Machine-learning estimates, not calculations

We ran ML-estimated r2SCAN+rVV10 on the cubic Ag₂O (100)/cubic Ge (111) interface and found that its work of interfacial separation is 2.26 J/m2.
When the cubic CoO (100)/hexagonal MoTe₂ (0001) interface is calculated with ML-estimated r2SCAN+rVV10, the work of interfacial separation is 0.63 J/m2.
When P-3m1 MgI2(0001) on Cmcm DyCl3(021) is calculated with ML-estimated r2SCAN+rVV10, the work of interfacial separation is 0.11 J/m2.
We ran ML-estimated r2SCAN+rVV10 on the monoclinic Cu₆Sn₅ (001)/orthorhombic ScGe₂ (010) interface and found that its work of interfacial separation is 2.04 J/m2.
We ran ML-estimated r2SCAN+rVV10 on Ir (001) on a Mo-terminated rhombohedral MoB2-structured MoB₂ (0001) substrate (remark: this method has passed no lab check, and failed one on pairs that react) and found that its work of separation (WoS) is 6.56 J/m2.
We ran ML-estimated r2SCAN+rVV10 on the tetragonal NbPd₃ (001)/rhombohedral CaGa₂As₂ (10-14) interface (remark: this method failed a lab check: work of separation) and found that its work of interfacial separation is 2.19 J/m2.
When the 3R-CuCrO₂ (1-102)/trigonal Hf₂N₂S (0001) interface is calculated with ML-estimated r2SCAN+rVV10, the work of interfacial separation is 1.55 J/m2.
We ran ML-estimated r2SCAN+rVV10 on the NaCl-type GdSb (100)/cubic TbHg (111) interface and found that its work of interfacial separation is 1.88 J/m2.
We ran ML-estimated r2SCAN+rVV10 on R-3m Bi(01-12) on Pmn21 Te2SO7(110) (remark: this method failed a lab check: work of separation) and found that its work of interfacial separation is 0.32 J/m2.
When the face-centered cubic Al (110)/GdFeO3-type SrRuO₃ (010) interface is calculated with ML-estimated r2SCAN+rVV10, the work of interfacial separation is 3.56 J/m2.
We ran ML-estimated r2SCAN+rVV10 on Pm-3m ErMg(110) on Pnma Ba3GeO(010) (remark: this method failed a lab check: work of separation) and found that its work of interfacial separation is 1.17 J/m2.
When the B1 ErAs (100)/orthorhombic Pd₂B (010) interface is calculated with ML-estimated r2SCAN+rVV10, the work of interfacial separation is 1.78 J/m2.
We ran ML-estimated r2SCAN+rVV10 on the high-temperature hexagonal BaAl₂O₄ (0001)/NaCl-type NaI (100) interface and found that its work of interfacial separation is 0.7 J/m2.
When the cubic KCl (110)/γ-Sr₂GeSe₄ (100) interface is calculated with ML-estimated r2SCAN+rVV10, the work of interfacial separation is 0.52 J/m2.
When P63/mmc Ti(10-10) on P213 PtAl(100) is calculated with ML-estimated r2SCAN+rVV10, the work of interfacial separation is 3.92 J/m2.
When Pnma SrZnO2(001) on R-3m Al4C3(0001) is calculated with ML-estimated r2SCAN+rVV10, the work of interfacial separation is 1.83 J/m2.
We ran ML-estimated r2SCAN+rVV10 on Cmcm CrB(010) on Pm-3m PrCd(110) and found that its work of interfacial separation is 3.2 J/m2.
When F-43m Li2AgSb(100) on Fm-3m LiI(100) is calculated with ML-estimated r2SCAN+rVV10, the work of interfacial separation is 0.34 J/m2.
We ran ML-estimated r2SCAN+rVV10 on the tetragonal Ti₂N (110)/orthorhombic BaPd (010) interface and found that its work of interfacial separation is 1.64 J/m2.
When the cubic HfRu (100)/orthorhombic ZnSb (010) interface is calculated with ML-estimated r2SCAN+rVV10 (remark: this method failed a lab check: work of separation), the work of interfacial separation is 3 J/m2.
When the trigonal MgO₂H₂ (0001)/cubic KMgF₃ (100) interface is calculated with ML-estimated r2SCAN+rVV10, the work of interfacial separation is 0.37 J/m2.
We ran ML-estimated r2SCAN+rVV10 on the tetragonal Zr₃Te (110)/cubic Co₂MnGa (110) interface and found that its work of interfacial separation is 3.99 J/m2.
When Pm-3m HoHg(111) on P4/mmm NbRu(101) is calculated with ML-estimated r2SCAN+rVV10, the work of interfacial separation is 3.14 J/m2.
We ran ML-estimated r2SCAN+rVV10 on the B35 CoSn (20-21)/cubic Ni₃Ge (100) interface and found that its work of interfacial separation is 4.09 J/m2.
We ran ML-estimated r2SCAN+rVV10 on the anti-ThCr2Si2-type Gd₂BiO₂ (101)/monoclinic NbSb₂ (20-1) interface and found that its work of interfacial separation is 1.07 J/m2.
When the orthorhombic Ta₅B₆ (010)/tetragonal SnO₂ (110) interface is calculated with ML-estimated r2SCAN+rVV10 (remark: this method failed a lab check: work of separation), the work of interfacial separation is 2.75 J/m2.
When the hexagonal LaCu₂ (0001)/cubic FeNi₃ (111) interface is calculated with ML-estimated r2SCAN+rVV10, the work of interfacial separation is 3.45 J/m2.
We ran ML-estimated r2SCAN+rVV10 on the hexagonal BN (0001)/trigonal CaI₂ (0001) interface and found that its work of interfacial separation is 0.2 J/m2.
When Ca (001) on a Sn-terminated 211 MAX-structured Ti₂SnC (0001) substrate is calculated with ML-estimated r2SCAN+rVV10 (remark: this method has passed no lab check, and failed one on pairs that react), the work of separation (WoS) is 2.17 J/m2.
We ran ML-estimated r2SCAN+rVV10 on the anti-ThCr2Si2-type Gd₂BiO₂ (101)/rhombohedral Sr₂NI (0001) interface (remark: this method failed a lab check: work of separation) and found that its work of interfacial separation is 0.85 J/m2.
We ran ML-estimated r2SCAN+rVV10 on the orthorhombic AuSn₄ (010)/tetragonal CoPt (101) interface and found that its work of interfacial separation is 2.64 J/m2.
When the cubic Ca₃SnO (110)/cubic BaSe (100) interface is calculated with ML-estimated r2SCAN+rVV10, the work of interfacial separation is 0.59 J/m2.